Predictions of a model fitted to DFT for known or invented materials (not simulated directly).

Calculations on N on S's site in Cu2ZnSiS4 [Pc] with ML-DD-RSH-CAM (remark: further charges may be stable) yield a transition level above valence band (0/-1) of 1.5 eV.

With ML-r2SCAN with HSE06 band edges, we obtain for Ge-site Al (Al_Ge) in ZnBa2Ge2Se7 [P-42_1m] (remark: further charges may be stable) a transition level above valence band (0/-1) of 0.5 eV.

Calculations on the Th vacancy (V_Th) in Th3SiS8 [I-42m] with ML-DD-RSH-CAM (remark: further charges may be stable) yield a transition level above valence band (0/-1) of 1.1 eV.

With ML-HSE, we obtain for Mo-site Nb (Nb_Mo) in MoTmO4F [C2/m] (remark: further charges may be stable; 4f levels left out) a transition level above valence band (0/-1) of 1.5 eV.